formula, symmetry, theory, real part of the dielectric function at 633 nm
Ca2Ni4RhSb3, P-4m2, ML-r2SCAN, -4.3
Pd14CuTe, #123, ML-r2SCAN, -13.4
La2Pd6AlSn, #12, ML-r2SCAN, -0.6
Ag8In2Al, #12, ML-r2SCAN, -15.7
Sc3Ti2Au, #123, ML-r2SCAN, -3.8
GaV3, #129, ML-r2SCAN, 7.5
Sr8La5Pt2Rh3Au2, #160, ML-r2SCAN, -3.2
SrZn2Ir, #59, ML-r2SCAN, -3.8
HfRh4Nb, P-3m1, ML-r2SCAN, 3.4
Ni2CuGa, #225, ML-r2SCAN, -6.5
Y2ScPd, #62, ML-r2SCAN, -3.2
In5Si4Bi, #123, ML-r2SCAN, -17.8
MgVIn, P-62m, ML-r2SCAN, 1.6
Ta8VC4S8, R-3m, ML-r2SCAN, 3.3
NiTiTe4, P3m1, ML-r²SCAN+rVV10, 2.9
Al3Cr4Ni27W2, #123, ML-r2SCAN, -8.3
LaPdCGe2, #129, ML-r2SCAN, 1.4
TaPd3Au4, #71, ML-r2SCAN, 2.3
NiIn2O6, #136, ML-r²SCAN+U, 2.4
Sn2Ca4As3F2, #139, ML-r2SCAN, 8.4
Zr3RuS, Cmcm, ML-r2SCAN, -0.5
CaCoN3, #51, ML-r2SCAN, 0.2
MnPdGa, #194, ML-r2SCAN, -3.8
Fe2CoSnC, Cmmm, ML-r2SCAN, 4.0